GaAs1−xSbx (x = 0.5)/In0.1875Ga0.8125As0.625P0.375 heterojunction on a (001) GaAs substrate | ML-HSE06 + spin-orbit coupling (remark: this method failed a lab check) | Ec(In0.1875Ga0.8125As0.625P0.375) - Ec(GaAs0.5Sb0.5) -0.17 eV
Bi2S3 (bismuth sulphide) [No. 166], Bi hopping between interstitial positions, ion charge: 3, path: the easiest | ML-r2SCAN+rVV10 on a learned potential's paths | migration energy 1.12 eV
Bi2Se3 (dibismuth triselenide) [No. 62], P atom occupying a Se lattice site | an ML model of the study of a defect (r2SCAN+rVV10, against HSE06's band edges) (remark: further charges may be stable) | defect formation energy E_f (EF at midgap, most favorable chemical potentials) 0.82 eV
Sb dissolved in Au at 900 K | ML-r2SCAN meta-GGA | grain boundary segregation free energy -0.33 eV
amorphous Hf0.74Si0.26O1.48N0.35 | ML-r2SCAN+rVV10 (remark: a learned potential made the glass) | density (d) 7.91 g/cm^3
Ni6YCaB4 [No. 47] | ML-r2SCAN meta-GGA | shear modulus 91 GPa
InxAl1−xAs (x = 0.125)/AlAs heterojunction on a (001) AlP0.5625Sb0.4375 substrate | ML-HSE06 + spin-orbit coupling (remark: this method failed a lab check) | Ec(AlAs) - Ec(In0.125Al0.875As) -0.10 eV
La3As2 [No. 62], (013) face | ML-r2SCAN meta-GGA | r2SCAN-calculated oxygen adsorption energy ΔE_O -3.77 eV
film of BaNbO3(100) (Pm-3m) on CdP2(010) (Pna21), fit 3 | ML-r2SCAN+rVV10 (remark: this method failed a lab check) | ideal work of separation 0.93 J/m2
GaNi3B2 [No. 12] | ML-r2SCAN meta-GGA | formation energy -0.28 eV per atom
Ni5O10As2 [No. 2] | ML-r2SCAN+U+rVV10 | estimated band gap Eg 2.54 eV
ZnO(000-1)–Nb3Ga interface | ML-r2SCAN with HSE06 band edges (remark: this method failed a lab check) | ΦBn 0.10 eV
Si8ON2 [No. 12], neutral N vacancy defect, in the nitrogen-rich limit | ML-r2SCAN meta-GGA | formation energy 4.20 eV
AgBiS2 (silver bismuth sulphide) [No. 166], Bi antisite on the Ag site, at the allowed chemical potentials that minimize its formation energy | ML-r2SCAN with HSE06 band edges (remark: further charges may be stable) | defect formation energy at mid-gap 0.26 eV
film of Ni2Si(001) (Pnma) on HoAuSn(110) (F-43m) | ML-r2SCAN+rVV10 (remark: this method failed a lab check) | ideal work of separation 2.86 J/m2
Pb2Ni3Ti3O14 [No. 4] | ML-HSEsol | optical dielectric constant 6.92
BeAu2C [No. 166] | ML-r2SCAN meta-GGA | estimated band gap Eg 0.00 eV
amorphous Zr45Nb28Ta18Ni9 | ML-r2SCAN meta-GGA (remark: a learned potential made the glass) | density (d) 8.73 g/cm^3
amorphous Mo57Fe22Zr14W7 | ML-r2SCAN meta-GGA (remark: a learned potential made the glass) | E_form 0.28 eV per atom
Ru2GaGe [Fm-3m] | ML-r2SCAN meta-GGA | intraband plasma frequency 6.77 eV
In3Zr5S [No. 193] | ML-r2SCAN meta-GGA | room-temperature resistivity 112 μΩ·cm
RbCeMgSe3 [Cmcm] | ML-r2SCAN+rVV10 | formation energy -1.80 eV per atom
AlGaTi2 [No. 123], (001) face | ML-r2SCAN meta-GGA | surface energy σ 2.19 J/m2
GaAlNaRbBr8 [No. 1] | ML-r2SCAN+rVV10 | hole effective mass 7.0 mₑ